ML-r2SCAN+U predicts that V7Lu6O24 (P-1) has an elastic constant C66 of 87.2 GPa.
ML-r²SCAN predicts that Fe21Mg2C6 (Fm-3m) has a maximum magnetic moment on an individual atom of 2.83 Bohr magnetons.
ML-r²SCAN predicts that Sn3Th2Ca2 (I213) has an E of 77 GPa.
ML-r2SCAN+rVV10 shifted to the HSE06 gap gives Pb2SrFr2O4 (C2/m) a photon energy hν at the 10 per micron onset of direct absorption of 3.44 eV.
ML-r2SCAN+U gives Mn2Ti3Te(PN4)6 (R3) a magnetic moment of 0.121 μB per atom.
ML-r2SCAN with spin–orbit coupling gives Ge5H7N3O2 (P-1) a conduction-band spin-splitting coefficient α of 0.0000 eV Å.
ML-r2SCAN+rVV10 predicts that CdICl (Ccc2) has a density of 4.84 g/cm^3.
ML-r2SCAN+rVV10 with HSE06 band edges gives a rhombohedral LiPb (10-11)/rhombohedral YOF (0001) Schottky contact (remark: this method failed a lab check) a Schottky barrier height for holes of 5.04 eV.